formula, functional, remark, n-type Schottky barrier height [eV]
R3m GeTe(112̄0) with a Pm3̄m VIr₃(100) overlayer, ML-r2SCAN+rVV10 with HSE06 band edges, this method failed a lab check, 0.51
I4₁22 CdAs₂(100) with a Fd3̄m ZrMo₂(100) overlayer, ML-r2SCAN+rVV10 with HSE06 band edges, this method failed a lab check, 0.16
Pmc2₁ ScAlN₂(100) [wurtzite (11-20)] with a Fm3̄m ErAs(100) overlayer, ML-r2SCAN+rVV10 with HSE06 band edges, this method failed a lab check; 4f levels left out, 2.23
Pmc2₁ ScAlN₂(010) [wurtzite (10-10)] with a P6₃/mcm Hf₅Al₃N(0001) overlayer, ML-r2SCAN+rVV10 with HSE06 band edges, this method failed a lab check, 1.61
P2/c InNbO₄(110) with a P6₃/mmc V₂AlC(0001) overlayer, ML-r2SCAN+rVV10 with HSE06 band edges, this method failed a lab check, 0.72
P4₂/mcm AgTaF₆(102) with a Fm3̄m Al(100) overlayer, ML-r2SCAN+rVV10 with HSE06 band edges, this method failed a lab check, 2.02
Fd3̄m ZnAl₂O₄(110) with a Pm3̄m Pd₃Sn(100) overlayer, ML-r2SCAN+rVV10 with HSE06 band edges, this method failed a lab check, 2.82
F4̄3m GaP(110) with a P6₃/mmc Ru₂B₃(101̄2) overlayer, ML-r2SCAN+rVV10 with HSE06 band edges, this method failed a lab check, 1.15
P4₂/mnm ZnF₂(100) with a Fm3̄m Th(100) overlayer, ML-r2SCAN+rVV10 with HSE06 band edges, this method failed a lab check, 0.59
C2/c Ba₂ZnO₃(001) with a Pnma PdSi(101) overlayer, ML-r2SCAN+rVV10 with HSE06 band edges, this method failed a lab check, 1.58
F4̄3m ZnSe(110) with a P6̄m2 ZrTe(101̄1) overlayer, ML-r2SCAN+rVV10 with HSE06 band edges, this method failed a lab check, 0.56
Fm-3m CoSi2(111) on Cmc21 Bi2SiO5(110), ML-r2SCAN+rVV10 with HSE06 band edges, this method failed a lab check, 1.04
R3̄m GeSb₂Te₄(0001) with a Pm3̄m Ti₃AlC(100) overlayer, ML-r2SCAN+rVV10 with HSE06 band edges, this method failed a lab check, -0.06
I41/amd Sn(110) on C2/c Y2MoO6(110), ML-r2SCAN+rVV10 with HSE06 band edges, this method failed a lab check, 0.35
C222₁ Y₃TaO₇(110) with a P3̄m1 SiTe₂(0001) overlayer, ML-r2SCAN+rVV10 with HSE06 band edges, this method failed a lab check, 2.50
Pnma CaSc₂O₄(001) with a Fm3̄m NbN(100) overlayer, ML-r2SCAN+rVV10 with HSE06 band edges, this method failed a lab check, 1.12
"P2₁/c La₂SiO₅(100) with an I4₁md TaAs(101) overlayer, coincidence cell 2", ML-r2SCAN+rVV10 with HSE06 band edges, this method failed a lab check, 2.48
P63/mmc NiSb(0001) on Fm-3m NaCl(100), ML-r2SCAN+rVV10 with HSE06 band edges, this method failed a lab check, 2.07
P4₂/mnm MgSb₂O₆(101) with a P6/mmm NbAu₂(101̄0) overlayer, ML-r2SCAN+rVV10 with HSE06 band edges, this method failed a lab check, -0.09
I4/mmm TiAl3(001) on P42/mnm TiO2(101), ML-r2SCAN+rVV10 with HSE06 band edges, this method failed a lab check, 0.51
Fm3̄m PbTe(100) with a P6/mmm AlB₂(101̄2) overlayer, ML-r2SCAN+rVV10 with HSE06 band edges, this method failed a lab check, -0.33
Pnma CuSbS₂(100) with a Pm3̄m ScPt₃(111) overlayer, ML-r2SCAN+rVV10 with HSE06 band edges, this method failed a lab check, 0.73
Pnma YScO₃(100) with a P6₃/mmc Zr₂InN(101̄0) overlayer, ML-r2SCAN+rVV10 with HSE06 band edges, this method failed a lab check, 2.05
P4₂/nmc ZrO₂(001) with a Fd3̄m TiW(110) [bcc (110)] overlayer, ML-r2SCAN+rVV10 with HSE06 band edges, this method failed a lab check, 1.00